Machine-learning estimates, not calculations

When the As<sub>O</sub>–Ga<sub>O</sub> pair in alpha-quartz O<sub>2</sub>Si is calculated with ML-estimated HSE06, the E<sub>bind</sub> (positive = bound) for (As<sub>O</sub>–Ga<sub>O</sub>)<sup>2-</sup> formed from As<sub>O</sub><sup>-</sup> + Ga<sub>O</sub><sup>-</sup> is 0.08 eV.